Learned estimates of DFT results (not calculations).

| Compound | Method | Remark | n-type barrier height [eV] |
|---|---|---|---|
| Ni(110)/1L WSSe (S side down) | ML-r2SCAN+rVV10 with HSE06 band edges | this method failed a lab check | 0.67 |
| monolayer PtTe2 on As(01-12) | ML-r2SCAN+rVV10 with HSE06 band edges | this method failed a lab check | 0.56 |
| monolayer h-BN on NiTe2 | ML-r2SCAN+rVV10 with HSE06 band edges | this method failed a lab check | 3.41 |
| monolayer MoSe2 on VTe2 | ML-r2SCAN+rVV10 with HSE06 band edges | this method failed a lab check | 1.03 |
| Rh(111)/1L PbI$_{2}$ | ML-r2SCAN+rVV10 with HSE06 band edges | this method failed a lab check | 0.19 |
| PdTe$_{2}$/1L ZrS$_{2}$ | ML-r2SCAN+rVV10 with HSE06 band edges | this method failed a lab check | 0.30 |
| Sb(0001)/1L h-BN | ML-r2SCAN+rVV10 with HSE06 band edges | this method failed a lab check | 3.09 |
| CoSi$_{2}$(110)/1L MoSSe (S side down) | ML-r2SCAN+rVV10 with HSE06 band edges | this method failed a lab check | 0.50 |
| WSi$_{2}$(110)/1L Sb$_{2}$Te$_{3}$ | ML-r2SCAN+rVV10 with HSE06 band edges | this method failed a lab check | -0.22 |
| monolayer SnSe on Mo(110) | ML-r2SCAN+rVV10 with HSE06 band edges | this method failed a lab check | 0.70 |
| monolayer MoTe2 on Ti3C2Cl2 | ML-r2SCAN+rVV10 with HSE06 band edges | this method failed a lab check | 0.88 |
| Nb(110)/1L GaTe | ML-r2SCAN+rVV10 with HSE06 band edges | this method failed a lab check | 0.62 |
| Td-WTe$_{2}$/1L GeSe | ML-r2SCAN+rVV10 with HSE06 band edges | this method failed a lab check | 1.45 |
| Ca$_{2}$N/1L PdS$_{2}$ | ML-r2SCAN+rVV10 with HSE06 band edges | this method failed a lab check | 0.69 |
| TaSe$_{2}$/1L ZrSe$_{2}$ | ML-r2SCAN+rVV10 with HSE06 band edges | this method failed a lab check | 0.64 |
| Pt(111)/1L MoSe$_{2}$ | ML-r2SCAN+rVV10 with HSE06 band edges | this method failed a lab check | 1.02 |